Machine-learning estimates for real and hypothetical materials (not simulated directly):

[ML-DFT (r2SCAN)] Cs₂SbBr₅ [I4mm, tetragonal]: electronic part of the relative permittivity (ε_el) = 3.36
[ML-r2SCAN and r2SCAN+rVV10] ordered Mg₀.₂Cd₀.₈O [R3m, rhombohedral]: electronic part of the relative permittivity (ε_el) = 5.32
[ML-DFT (r2SCAN)] MgHg4S5 [I-4]: high-frequency dielectric constant ε_∞ (r2SCAN) = 8.01
[ML-r2SCAN+U and HSE06] Ni2Ge3O8 [C2/m]: electronic part of the relative permittivity (ε_el) = 3.75
[ML-DFT (r2SCAN)] NH3SO3 [Fm-3]: high-frequency dielectric constant ε_∞ (r2SCAN) = 2.38
[ML-hybrid DFT (HSE06)] Nb₂La₃Sb₃O₁₄ [R3̄m, rhombohedral]: electronic part of the relative permittivity (ε_el) = 5.03
[ML-r2SCAN and r2SCAN+rVV10] GdSr₄Rb₃Se₂Br₁₀ [P3̄m1, trigonal]: electronic part of the relative permittivity (ε_el) = 2.96
[ML-DFT (r2SCAN)] Tl₃Nb₂Rb₆PO₁₂ [I4/mcm, tetragonal]: high-frequency dielectric constant ε_∞ (r2SCAN) = 3.43